At the ML-r2SCAN+rVV10 level, CsK$_{2}$Au$_{3}$Ge$_{2}$ [R$\bar{3}$m, No. 166] shows a m$_{h}$* of 0.51 m_0.